Machine-learning estimates, not calculations

At the ML-estimated DFT-HSE06 level, Li substituting for Hf paired with a Hf vacancy (LiHf–VHf) in o-hafnium dioxide [Pca2<sub>1</sub>] shows a binding energy E<sub>b</sub> for Fermi level at the host's own trapped hole's level (energy cost of separating the pair) of 1.14 eV. According to ML-predicted DFT-HSE06, Mo substituting for Ga paired with Nb substituting for Ga (MoGa–NbGa) in gallium mononitride has a binding energy E<sub>b</sub> for neutral defects (energy cost of separating the pair) of 0.57 eV. According to ML-DFT-HSE06, Y on Ga's site next to interstitial Ga in beta-Ga2O3 [C2/m] has a binding energy E<sub>b</sub> for neutral defects (energy cost of separating the pair) of 0.23 eV. According to estimated DFT-HSE06, Hf substituting for Zn paired with Lu substituting for Ga (HfZn–LuGa) in indium gallium zinc oxide [P2/m] (chemically ordered alloy) has a binding energy E<sub>b</sub> for (Hf<sub>Zn</sub>–Lu<sub>Ga</sub>)<sup>2+</sup> from Hf<sub>Zn</sub><sup>2+</sup> + Lu<sub>Ga</sub><sup>0</sup> (energy cost of separating the pair) of 0.15 eV. According to surrogate DFT-HSE06, Al substituting for Si paired with N substituting for O (AlSi–NO) in α-quartz silicon(IV) oxide has a binding energy E<sub>b</sub> for neutral defects (energy cost of separating the pair) of 1.55 eV. At the ML-estimated DFT-HSE06 level, C substituting for Zr paired with Si substituting for Zr (CZr–SiZr) in monoclinic zirconium oxide [P2<sub>1</sub>/c] shows a binding energy E<sub>b</sub> for (C<sub>Zr</sub>–Si<sub>Zr</sub>)<sup>0</sup> from C<sub>Zr</sub><sup>0</sup> + Si<sub>Zr</sub><sup>0</sup> (energy cost of separating the pair) of 1.09 eV. According to ML-estimated DFT-HSE06, Ge on Sn's site next to a vacancy of Sn in rutile SnO2 [P42/mnm] has a binding energy E<sub>b</sub> for (Ge<sub>Sn</sub>–V<sub>Sn</sub>)<sup>0</sup> from Ge<sub>Sn</sub><sup>0</sup> + V<sub>Sn</sub><sup>0</sup> (energy cost of separating the pair) of 0.58 eV. At the estimated DFT-HSE06 level, Ge substituting for Si paired with a Cu interstitial (Ge<sub>Si</sub>–Cu<sub>i</sub>) in sinoite (disilicon dinitride oxide) shows a binding energy E<sub>b</sub> for (Ge<sub>Si</sub>–Cu<sub>i</sub>)<sup>+</sup> from Ge<sub>Si</sub><sup>0</sup> + Cu<sub>i</sub><sup>+</sup> (energy cost of separating the pair) of 0.23 eV. According to estimated DFT-HSE06, a F interstitial paired with a Fe interstitial (F<sub>i</sub>–Fe<sub>i</sub>) in gallium monoarsenide has a binding energy E<sub>b</sub> for Fermi energy at the conduction band edge (energy cost of separating the pair) of 0.28 eV. At the ML-predicted DFT-HSE06 level, Fe substituting for Ti paired with Zn substituting for Sr (FeTi–ZnSr) in tetragonal strontium titanium oxide [I4/mcm] shows a binding energy E<sub>b</sub> for (Fe<sub>Ti</sub>–Zn<sub>Sr</sub>)<sup>2-</sup> from Fe<sub>Ti</sub><sup>2-</sup> + Zn<sub>Sr</sub><sup>0</sup> (energy cost of separating the pair) of 0.08 eV. At the ML-estimated DFT-HSE06 level, K substituting for Ga paired with a N interstitial (K<sub>Ga</sub>–N<sub>i</sub>) in CuAu-I ordered InGaAs<sub>2</sub> (chemically ordered alloy) shows a binding energy E<sub>b</sub> for (K<sub>Ga</sub>–N<sub>i</sub>)<sup>0</sup> from K<sub>Ga</sub><sup>0</sup> + N<sub>i</sub><sup>0</sup> (energy cost of separating the pair) of 0.86 eV. At the ML-estimated DFT-HSE06 level, Na substituting for Zr paired with a Fe interstitial (Na<sub>Zr</sub>–Fe<sub>i</sub>) in hafnium zirconate [Pc] (chemically ordered alloy) shows a binding energy E<sub>b</sub> for (Na<sub>Zr</sub>–Fe<sub>i</sub>)<sup>3+</sup> from Na<sub>Zr</sub><sup>0</sup> + Fe<sub>i</sub><sup>3+</sup> (energy cost of separating the pair) of 1.57 eV. At the ML-DFT-HSE06 level, Nb substituting for W paired with Ta substituting for W (NbW–TaW) in 2H-tungsten(IV) selenide [P6<sub>3</sub>/mmc] shows a binding energy E<sub>b</sub> for (Nb<sub>W</sub>–Ta<sub>W</sub>)<sup>2-</sup> from Nb<sub>W</sub><sup>-</sup> + Ta<sub>W</sub><sup>-</sup> (energy cost of separating the pair) of -0.6 eV. At the ML-predicted DFT-HSE06 level, F substituting for O paired with a Be interstitial (F<sub>O</sub>–Be<sub>i</sub>) in theta-aluminium oxide shows a binding energy E<sub>b</sub> for neutral defects (energy cost of separating the pair) of 0.77 eV. According to ML-estimated DFT-HSE06, Cl on N's site next to S on N's site in BN [F-43m] has a binding energy E<sub>b</sub> for (Cl<sub>N</sub>–S<sub>N</sub>)<sup>0</sup> from Cl<sub>N</sub><sup>0</sup> + S<sub>N</sub><sup>+</sup> + e⁻ (energy cost of separating the pair) of 0.27 eV. At the surrogate DFT-HSE06 level, W substituting for Ca paired with a Li interstitial (W<sub>Ca</sub>–Li<sub>i</sub>) in calcium difluoride [Fm-3m] shows a binding energy E<sub>b</sub> for (W<sub>Ca</sub>–Li<sub>i</sub>)<sup>0</sup> from W<sub>Ca</sub><sup>-</sup> + Li<sub>i</sub><sup>+</sup> (energy cost of separating the pair) of 1.04 eV.